Estimates for ideal, clean interfaces

Crystal & Method & Remark & Result \\
\hline
Bi2O3 (010) (bismite type)/CuPd (110) interface & ML-estimated r2SCAN+rVV10 & this method failed a lab check: a work of adhesion's change between two substrates & separation work 0.9 J m-2 \\
Ti6O (10-10) (P-31c)/NbAs (001) (I4_1md) junction & ML-estimated r2SCAN+rVV10 & - & ideal work of separation (W_sep) 5.5 J m-2 \\